Surrogate-model predictions

rhombohedral perovskite LaAlO₃, Ta–Cr defect pair (Ta_La–Crᵢ) by ML-HSE06 (remark: shallow levels aren't counted) → transition level above valence band (+6/+5) 0.47 eV